# Values estimated by a neural network for possibly hypothetical materials

crystal, functional, remark, index of refraction at 633 nm
amorphous Rh54Si25Al21 oxide, ML-r2SCAN with HSE06's shift, a learned potential made the glass; this method failed a lab check, 1.898